NaAm2F8 [C2/m] was studied in ML-r²SCAN, where its predicted band gap equals 0.00 eV.